Estimates, from a fitted model

compound | ML-estimated formation enthalpy [eV per atom]
Rb<sub>2</sub>SbF<sub>5</sub>, -2.73
La<sub>3</sub>Fe<sub>11</sub>, 0.00
Rb<sub>2</sub>NaNdCl<sub>6</sub>, -2.43
Si<sub>14</sub>H<sub>10</sub>, 0.05
Zn<sub>2</sub>Cu (Fddd, #70), -0.11
SrIn<sub>2</sub>Ge<sub>4</sub>O<sub>12</sub>, -2.13
TeSO<sub>6</sub>, -1.17
Cu<sub>2</sub>Ga (P-62m, #189), -0.11